Properties predicted by machine learning for possibly hypothetical materials (not calculations):

tetragonal B4HfNi4 (#137) by ML-PBEsol => estimated electronic band gap 0.0 eV
Co(10-10)–single-layer PdS2 interface by ML-r2SCAN+rVV10 => unrelaxed work of adhesion 2.9 J/m^2
trigonal Ru2Sc5SeTe9U5 (#156) by ML-r2SCAN+rVV10 => estimated electronic band gap 0.0 eV
crystalline Ir3Al on amorphous Al2O3 with 2 O/nm² between them by ML-r2SCAN (remark: a learned potential made the glass) => unrelaxed W_sep 2.1 J/m^2
SrGe on AlN(000-1) by ML-r2SCAN with HSE06 band edges (remark: this method failed a lab check) => n-type barrier height 3.3 eV
InAlP2(110) covered by VIr3 by ML-r2SCAN => interfacial energy σ 0.9 J/m^2
melt-quenched amorphous Si0.938C0.062:H (20 at.% H, density 2.188 g/cm³) by ML-r2SCAN+rVV10 (remark: a learned potential made the glass) => elastic modulus 96 GPa
Zr3Cu3Zn8 (Immm) by ML-r2SCAN => bulk elastic modulus 121 GPa
NbFe2Rh3 (C2/m), (20-1) surface by an ML model of the study of adsorption in HSE06 (starting from r2SCAN's structures) => CO adsorption energy (HSE06) -1.9 eV
cubic C4Ti3Zr (#225) by ML-PBEsol + SOC => intrinsic resistivity at 300 K 15 uOhm cm
cubic C(111) with a CsCl-type VTc(111) overlayer by ML-r2SCAN+rVV10 with HSE06 band edges (remark: this method failed a lab check) => n-type barrier height 4.1 eV
triclinic CuLu2Mo2O14Te2 (#2) by ML-r2SCAN and HSE06 => optical dielectric constant 4.1
melt-quenched amorphous strontium-arsenic-selenium (75 at.% Sr, 16 at.% As and 9 at.% Se) by ML-r2SCAN+rVV10 (remark: a learned potential made the glass) => elastic modulus 22 GPa
crystalline NbRu gate electrode on a-HfO2, with 4.5 O/nm² at the interface by ML-r2SCAN (remark: a learned potential made the glass; this method failed a lab check) => EWF 4.4 eV
(110) cubic Fe surface (#229) by ML-RPBE => E_ads of CO (RPBE) -1.6 eV
orthorhombic Bi2CaSe4 (#74) by ML-HSE06 => estimated electronic band gap 1.4 eV
orthorhombic BaFeSe6Zn4 (#63) by ML-r2SCAN+rVV10 (remark: without LO-TO splitting) => top zone-centre optical mode 256 cm⁻¹
tetragonal Cu2MgSnTe4 (#121), H interstitial by an ML model of the study of a defect (r2SCAN+rVV10, against HSE06's band edges) (remark: further charges may be stable) => defect formation energy at mid-gap under the most favorable growth conditions 1.7 eV
(103) tetragonal Cu2P4Sr surface (#139) by ML-r2SCAN => E_surf 0.5 J/m^2
4H-SiC(000-1) covered by Sr5Si3 by ML-r2SCAN => interfacial energy σ 1.6 J/m^2
Y2Sn3Te6 (C2/m) by ML-r2SCAN+rVV10 (remark: without LO-TO splitting) => top zone-centre optical mode 160 cm⁻¹
monoclinic GeN5ScSi2 (#14) by ML-r2SCAN => ΔH_f -1.2 eV per atom
orthorhombic IrSi2V (#63) by ML-r2SCAN (remark: without LO-TO splitting) => top zone-centre optical mode 449 cm⁻¹
melt-quenched amorphous Y26.8Ge11O62.2 by ML-r2SCAN (remark: a learned potential made the glass) => static dielectric constant 16